Neural-network predictions for known or invented materials (not calculations)

Ir in Al at 650 K by ML-r2SCAN → segregation free energy at grain boundaries (ΔF_seg) -0.63 eV
monolayer InSe on Mo(111) by ML-r²SCAN+rVV10 → unrelaxed work of separation W_sep 4.24 J m⁻²
RbPO3 [Pnma, orthorhombic], V_{O}^{0}, O-rich conditions by ML-r2SCAN → E_form 4.11 eV
BaMn4F11 [P21], (120) surface by ML-r2SCAN → surface energy γ 0.49 J m⁻²
Cu6ZrSc [Pmm2, orthorhombic], Cu–Zr exchange defect, charge: 0 by ML-r2SCAN → energy cost of swapping two nearby atoms 1.17 eV
Si0.90625Ge0.03125Sn0.0625/Si1−xGex (x = 0.875) heterostructure on a (001) Ge substrate by ML-HSE06+SOC (remark: this method failed a lab check) → band offset CBM(Si0.125Ge0.875) − CBM(Si0.90625Ge0.03125Sn0.0625) 0.63 eV
TiTa3Al3 [P-6m2] by ML-r2SCAN → bulk modulus 163 GPa
In0.3125Ga0.6875As0.8125Sb0.1875/InxGa1−xAs (x = 0.3125) heterostructure on a (110) Ge substrate by ML-HSE06+SOC (remark: this method failed a lab check) → band offset CBM(In0.3125Ga0.6875As) − CBM(In0.3125Ga0.6875As0.8125Sb0.1875) -0.06 eV
B4SbAsN2 [I4/m, tetragonal], Be_{B}, in the growth regime where the defect forms most readily by ML-r²SCAN+rVV10 with HSE06 band edges (remark: further charges may be stable) → ΔHf (EF = E_VBM + Eg/2) 0.87 eV
PdAl3Y3F20 [P2, monoclinic] by ML-r2SCAN → conduction-band effective mass 37 m0
GaZnV2O6 [R3] by ML-r²SCAN+U → bulk modulus 206 GPa
a-W–C (12 at.% W and 88 at.% C) by ML-r2SCAN (remark: a learned potential made the glass) → mass density ρm 6.99 g/cm3
In0.4375Al0.375Ga0.1875P/AlAs heterostructure on a (001) GaSb substrate by ML-HSE06+SOC (remark: this method failed a lab check) → band offset VBM(In0.4375Al0.375Ga0.1875P) − VBM(AlAs) -0.04 eV
Sc (0001) on top of B-terminated rhenium diboride-structured ReB2 (0001) by ML-r²SCAN+rVV10 (remark: this method failed a lab check) → work of separation 4.82 J m⁻²
La3RuGe [Pm-3m] by ML-r2SCAN → shear elastic modulus 24.6 GPa
a-InTaZnOx (In:Ta:Zn = 59:26:15) by ML-r²SCAN+rVV10 (remark: a learned potential made the glass) → mass density ρm 7.23 g/cm3